ML-HSE06 predicts that a ZnS(100) slab [F4̄3m, no. 216] (from the bulk band edges) has a CBM depth below vacuum of 2.77 eV.
ML-r2SCAN+rVV10 gives CdAs₂ [Pna2₁, no. 33] a max. phononic bandgap width of 23 cm⁻¹.
ML-r2SCAN+rVV10 and r2SCAN predicts that SnGe7S8 [I222] has a hydrostatic charge coefficient dh (absolute value) of 4.85 pC/N.
ML-r2SCAN+rVV10 gives OsTh₅Te₄ [Immm, no. 71] a second-order elastic constant C11 of 129 GPa.
ML-r2SCAN+rVV10 and r2SCAN gives AgBe2AlS4 [I-42m] a hole Fröhlich coupling constant of 0.95.
ML-r2SCAN + spin-orbit coupling predicts that C10H8At2O6Pb2Zn [P-1] has a valence-band spin splitting of 0.00 meV.
ML-r²SCAN gives In₃Ir [Cmcm, no. 63] a second-order elastic constant C11 of 143 GPa.
ML-r2SCAN shifted to the HSE06 gap predicts that RbSr3Ga21H24 [P1] has a Vd of 8.3.
ML-r2SCAN+rVV10 predicts that SnTl₂F₆ [P3̄m1, no. 164] has a volume per atom of 16.4 A^3/atom.
ML-r²SCAN gives Ba2CuTi3 [Fmmm] a mean ε2 over 800–2500 nm (interband only, no Drude term) of 32.0.
ML-r²SCAN gives Sn₃Cu₄La [P4/mmm, no. 123] an imaginary part of the dielectric constant due to interband transitions at 2 eV of 14.9.
ML-r²SCAN predicts that K2Li2PbO4 [C2/m] has a cohesive energy (E_coh) of 3.69 eV/atom.